These calculated values have been blurred a little, so none is exact

monoclinic ZrO2 (space group P21/c), Al_Zr substitutional defect paired with Hf substituting for Zr at nearest-neighbour distance / approximate HSE06 / binding energy (positive if they attract) (Al_Zr(0) + Hf_Zr(0) → Al_Zr–Hf_Zr(0)): 0.01 eV
4H-SiC, nearest-neighbour pair of a vacant Si site and substitutional Al on the Si site / approximate HSE06 (remark: Al_Si–v_Si(-4) may not be converged; Al_Si–v_Si can rearrange into a lower defect; v_Si can rearrange into a lower defect) / energy gain upon Al_Si(-1) + v_Si(-3) → Al_Si–v_Si(-4): -0.98 eV
Hf0.5Zr0.5O2 in hafnia's polar orthorhombic form, with Hf and Zr in alternate (001) planes, vacancy left by a missing O atom and Si on the Hf sublattice on neighbouring sites / approximate HSE06 / energy released by the reaction Si_Hf(-1) + v_O(0) → Si_Hf–v_O(-1): 1.01 eV
alpha-quartz SiO2 (space group P3221), C_O-C_Si complex / approximate HSE06 / binding energy of the complex formed via C_O(0) + C_Si(0) → C_O–C_Si(0): 2.44 eV
monoclinic HfO2 (space group P21/c), Zr on Hf's site next to interstitial O / approximate HSE06 / energy lowering upon pairing, Zr_Hf(0) + O_i(-2) → Zr_Hf–O_i(-2): -0.37 eV
diamond cubic Si, nearest-neighbour configuration of an interstitial Fe atom and Zn on the Si sublattice / approximate HSE06 / pair binding energy for a Fermi level at mid-gap: 1.41 eV
wurtzite GaN, single Li interstitial as a nearest neighbour of one Fe atom in place of a host Ga atom / approximate HSE06 / complex binding energy for total charge +1: 0.04 eV